Machine-learning estimates, not calculations

{"compound": "alpha-Al2O3", "space_group": "R-3c", "system": "Nb on Al's site next to a vacancy of O", "method": "surrogate HSE06 hybrid DFT", "pairing energy (Nb_Al (q = -1) + V_O (q = 0) → (Nb_Al–V_O) (q = -1), energy cost of separating the pair) [eV]": 2.01}
{"compound": "4H-silicon carbide", "space_group": "P63mc, hexagonal", "system": "complex of a Cr substitutional on C and a Cl interstitial", "method": "ML-HSE06 hybrid DFT", "remark": "shallow levels aren't counted", "acceptor ionization energy (0/1-) [eV]": 2.56}
{"compound": "InGaZnO4", "space_group": "P2/m", "system": "B on Ga's site next to Na on Ga's site, an ordered alloy", "method": "ML-predicted HSE06 hybrid DFT", "pairing energy (B_Ga (q = 0) + Na_Ga (q = -1) → (B_Ga–Na_Ga) (q = -1), energy cost of separating the pair) [eV]": 0.76}
{"compound": "β-silicon nitride", "system": "complex of a Be substitutional on Si and a Si-on-N antisite", "method": "ML-predicted HSE06 hybrid DFT", "pairing energy (Be_Si (q = 0) + Si_N (q = +2) → (Be_Si–Si_N) (q = +2), energy cost of separating the pair) [eV]": 6.19}
{"compound": "β-gallium oxide", "space_group": "C2/m, monoclinic", "system": "complex of an As substitutional on Ga and a H interstitial", "method": "ML-estimated HSE06 hybrid DFT", "pairing energy (neutral pair from neutral constituents, energy cost of separating the pair) [eV]": 0.44}
{"compound": "wurtzite beryllium oxide", "system": "complex of a Li substitutional on Be and a F interstitial", "method": "ML-predicted HSE06 hybrid DFT", "pairing energy (Li_Be (q = -1) + F_i (q = +1) → (Li_Be–F_i) (q = 0), energy cost of separating the pair) [eV]": 1.62}
{"compound": "bixbyite In2O3", "space_group": "Ia-3", "system": "La on In's site next to Si on O's site", "method": "ML-predicted HSE06 hybrid DFT", "pairing energy (Fermi energy at mid-gap, energy cost of separating the pair) [eV]": 0.55}
{"compound": "HZO", "space_group": "Pc, monoclinic", "system": "complex of a Sc substitutional on Zr and a Mn interstitial, atomically ordered alloy", "method": "ML-HSE06 hybrid DFT", "remark": "shallow levels aren't counted", "(1-/2-) CTL above the VBM [eV]": 4.71}
{"compound": "cubic yttrium oxide", "system": "complex of an As substitutional on O and a Sc substitutional on Y", "method": "ML-predicted HSE06 hybrid DFT", "pairing energy (Fermi energy at mid-gap, energy cost of separating the pair) [eV]": 0.57}
{"compound": "magnesium oxide", "system": "migration of the Ag interstitial, +2 charge state", "method": "ML-predicted HSE06 hybrid DFT", "migration barrier [eV]": 1.19}
{"compound": "CuAu-I ordered InGaAs2", "system": "complex of a La substitutional on In and a N interstitial, atomically ordered alloy", "method": "ML-predicted HSE06 hybrid DFT", "pairing energy (La_In (q = 0) + N_i (q = +1) → (La_In–N_i) (q = +1), energy cost of separating the pair) [eV]": 0.36}
{"compound": "silicon", "system": "complex of a Cl interstitial and a Cr interstitial", "method": "estimated HSE06 hybrid DFT", "remark": "shallow levels aren't counted", "(2+/1+) CTL above the VBM [eV]": 0.28}
{"compound": "Cu2O", "space_group": "Pn-3m", "system": "Ta migration by the interstitial mechanism, cuprite, charge +2", "method": "estimated r2SCAN meta-GGA", "migration barrier [eV]": 0.82}
{"compound": "aluminum", "system": "diffusion of the S_Al-V_Al complex", "method": "estimated r2SCAN meta-GGA", "migration barrier [eV]": 1.02}
{"compound": "ruthenium", "system": "diffusion of the C_Ru-V_Ru complex", "method": "ML-r2SCAN meta-GGA", "migration barrier [eV]": 1.6}
{"compound": "zinc-blende InP", "space_group": "F-43m", "system": "As on In's site next to Hf on In's site", "method": "ML-estimated HSE06 hybrid DFT", "pairing energy (As_In (q = +2) + Hf_In (q = +1) → (As_In–Hf_In) (q = +3), energy cost of separating the pair) [eV]": -0.52}
{"compound": "zirconia", "space_group": "P21/c, monoclinic", "system": "migration of the Si interstitial, monoclinic, neutral", "method": "ML-predicted r2SCAN meta-GGA", "migration barrier [eV]": 2.26}
{"compound": "zinc telluride", "system": "migration of the Mo interstitial, +2 charge state", "method": "ML-predicted r2SCAN meta-GGA", "migration barrier [eV]": 1.03}
{"compound": "2H-tungsten diselenide", "space_group": "P63/mmc, hexagonal", "system": "complex of a C substitutional on Se and a La substitutional on W", "method": "ML-predicted HSE06 hybrid DFT", "remark": "shallow levels aren't counted", "(1+/0) CTL above the VBM [eV]": 0.21}
{"compound": "carbon", "space_group": "Fd-3m, cubic", "system": "complex of substitutional Bi and a Fe interstitial", "method": "ML-predicted HSE06 hybrid DFT", "pairing energy (Bi_C (q = -1) + Fe_i (q = 0) → (Bi_C–Fe_i) (q = -1), energy cost of separating the pair) [eV]": 1.76}
{"compound": "low quartz (silica)", "system": "complex of an As substitutional on O and a Ca substitutional on Si", "method": "ML-predicted HSE06 hybrid DFT", "pairing energy (As_O (q = -1) + Ca_Si (q = -2) → (As_O–Ca_Si) (q = -3), energy cost of separating the pair) [eV]": -1.02}
{"compound": "zinc-blende SiGe", "space_group": "F-43m, cubic", "system": "complex of an O substitutional on Ge and a Si vacancy, atomically ordered alloy", "method": "estimated HSE06 hybrid DFT", "remark": "shallow levels aren't counted", "acceptor ionization energy (0/1-) [eV]": 0.6}
{"compound": "zircon-type ZrSiO4", "system": "complex of a N substitutional on O and a Sc substitutional on Si", "method": "estimated HSE06 hybrid DFT", "pairing energy (neutral pair from neutral constituents, energy cost of separating the pair) [eV]": 1.69}
{"compound": "tungsten disulfide", "space_group": "P63/mmc, hexagonal", "system": "migration of the Br interstitial, bulk 2H, -1 charge state", "method": "estimated HSE06 hybrid DFT", "migration barrier [eV]": 1.11}
{"compound": "polar orthorhombic hafnium oxide", "space_group": "Pca21, orthorhombic", "system": "complex of a Mo substitutional on Hf and a Be interstitial", "method": "estimated HSE06 hybrid DFT", "pairing energy (Mo_Hf (q = -1) + Be_i (q = 0) → (Mo_Hf–Be_i) (q = -1), energy cost of separating the pair) [eV]": 0.74}
{"compound": "rutile tin dioxide", "space_group": "P42/mnm, tetragonal", "system": "complex of a Hf substitutional on Sn and a Si substitutional on Sn", "method": "estimated HSE06 hybrid DFT", "pairing energy (Fermi energy at the valence band edge, energy cost of separating the pair) [eV]": 0.21}
{"compound": "gallium phosphide", "system": "complex of a Ca substitutional on Ga and a Mn interstitial", "method": "estimated HSE06 hybrid DFT", "remark": "shallow levels aren't counted", "acceptor ionization energy (0/1-) [eV]": 1.71}
{"compound": "zinc-blende AlAs", "space_group": "F-43m", "system": "Ga on Al's site next to Ni on Al's site", "method": "surrogate HSE06 hybrid DFT", "pairing energy (Fermi energy at mid-gap, energy cost of separating the pair) [eV]": 0}
{"compound": "zinc oxide", "system": "complex of an O vacancy and a Cl interstitial", "method": "estimated HSE06 hybrid DFT", "remark": "shallow levels aren't counted", "(3+/1+) CTL above the VBM [eV]": 0.9}
{"compound": "gallium nitride", "system": "complex of a La substitutional on Ga and a Ga vacancy", "method": "ML-HSE06 hybrid DFT", "pairing energy (neutral pair from neutral constituents, energy cost of separating the pair) [eV]": 1.31}
{"compound": "La2O3", "space_group": "P-3m1", "system": "Cl migration by the vacancy mechanism, hexagonal, on O's site, paired with a vacancy of O, charge +1", "method": "estimated r2SCAN meta-GGA", "migration barrier [eV]": 2.63}
{"compound": "cubic boron nitride", "system": "complex of an As substitutional on B and a H interstitial", "method": "ML-HSE06 hybrid DFT", "pairing energy (As_B (q = 0) + H_i (q = -1) → (As_B–H_i) (q = -1), energy cost of separating the pair) [eV]": 1.37}